# Estimates from a network trained on simulations for known or invented materials (not first-principles results)

| Compound | Theory | Remark | per-atom formation energy [eV atom⁻¹] |
|---|---|---|---|
| a-Al₂O₃-ZrO₂-TiO₂-La₂O₃ (molar ratio 36.3:28.1:23.7:11.9) | ML-r2SCAN+rVV10 | a learned potential made the glass | -3.44 |
| a-Al₂O₃-SrO-La₂O₃ (molar ratio 34.5:59.2:6.3) | ML-r2SCAN+rVV10 | a learned potential made the glass | -3.29 |
| amorphous Si60Zn29Al11 oxide | ML-r2SCAN+rVV10 | a learned potential made the glass | -2.67 |
| amorphous Y57Ni34Al9 oxide | ML-r2SCAN+rVV10 | a learned potential made the glass | -3.19 |
| amorphous Te59Nb41 oxide | ML-r2SCAN+rVV10 | a learned potential made the glass | -1.86 |
| a-ZrO₂-MgO (molar ratio 85:15) | ML-r2SCAN+rVV10 | a learned potential made the glass | -3.58 |
| a-In₂O₃-ZnO-Ga₂O₃ (40 mol% ZnO and 6.4 mol% Ga₂O₃, balance In₂O₃) | ML-r2SCAN+rVV10 | a learned potential made the glass | -1.74 |
| amorphous Sn56Hf44 oxynitride with 55% N | ML-r2SCAN+rVV10 | a learned potential made the glass | -1.69 |
| amorphous Si59Ca26B15 oxynitride with 20% N | ML-r2SCAN+rVV10 | a learned potential made the glass | -2.63 |
| amorphous Si56C30H9N5 at 2.078 g/cm³ | ML-r2SCAN+rVV10 | a learned potential made the glass | 0.20 |
| a-Si₀.₉₂Al₀.₀₈O₀.₂₄N₁.₁₅ | ML-r2SCAN+rVV10 | a learned potential made the glass | -1.36 |
| a-Si₀.₇₆C₀.₁₈H₀.₀₆ (density 2.248 g/cm³) | ML-r2SCAN+rVV10 | a learned potential made the glass | 0.27 |
| a-Ta₃₉As₃₇S₂₄ | ML-r2SCAN+rVV10 | a learned potential made the glass | -0.53 |
| a-ZnO-SiO₂-In₂O₃ (molar ratio 53.8:38.7:7.5) | ML-r2SCAN+rVV10 | a learned potential made the glass | -2.21 |
| a-Se₄₅Te₃₅Ge₂₀ | ML-r2SCAN+rVV10 | a learned potential made the glass | -0.06 |
| a-Si₀.₅₅La₀.₂₈Al₀.₁₇O₁.₄₃N₀.₂₃ | ML-r2SCAN+rVV10 | a learned potential made the glass | -2.98 |
| Ni₅₄Al₃₈Si₈ metallic glass | ML-r2SCAN | a learned potential made the glass | -0.47 |
| amorphous In₂O₃-doped B₂O₃ (19 mol% In₂O₃) | ML-r2SCAN+rVV10 | a learned potential made the glass | -2.39 |
| amorphous Al49Y39Si12 oxide | ML-r2SCAN+rVV10 | a learned potential made the glass | -3.46 |
| a-Si₀.₇₂B₀.₂₈O₁.₂₂N₀.₄₃ | ML-r2SCAN+rVV10 | a learned potential made the glass | -2.29 |
| a-WO₃-Y₂O₃ (molar ratio 74.2:25.8) | ML-r2SCAN+rVV10 | a learned potential made the glass | -2.82 |
| a-Ge₆₇S₂₃Sn₁₀ | ML-r2SCAN+rVV10 | a learned potential made the glass | 0.00 |
| a-Si₀.₂₃C₀.₄₉H₀.₂₈ (density 1.965 g/cm³) | ML-r2SCAN+rVV10 | a learned potential made the glass | 0.23 |
| a-ZrO₂-Al₂O₃-BaO (molar ratio 63.4:22:14.6) | ML-r2SCAN+rVV10 | a learned potential made the glass | -3.48 |